# Machine-learning estimates for possibly hypothetical materials (not first-principles results)

Ba(ClO4)2·3H2O [P63/m] by ML-DFT (r2SCAN) → bulk modulus 23 GPa
Se0.61Ge0.15Si0.12S0.12 glass by an ML model of a learned potential → density 3.3 g/cm³
Sr5In6O14 [P2_1/c, no. 14], Sn substitutional on In (Sn_In) by ML-DD-RSH-CAM (remark: further charges may be stable) → transition level above valence band (+1/0) 4.2 eV
amorphous Si38Ca35B27 oxynitride with 31% N by ML-r2SCAN+rVV10 (remark: a learned potential made the glass) → formation energy -2.4 eV/atom
Mg3Se2S [Immm, no. 71] by ML-DFT (r2SCAN) → bulk modulus 69 GPa
amorphous Si58Y23Mg10Al9 oxynitride with 5% N by ML-hybrid DFT (HSE06) (remark: a learned potential made the glass) → estimated gap with tail states 5.2 eV
NaCaBrO6 [P312, no. 149] by ML-DFT (r2SCAN) → static dielectric constant 8
β-Lu2O3/β-Al0.75In0.5Ga0.75O3 heterojunction, coherently strained to (010)-oriented β-Al0.75In0.5Ga0.75O3 by an ML model of a dielectric-dependent hybrid+SOC (remark: this method failed a lab check) → hole barrier from the first layer into the second 0.5 eV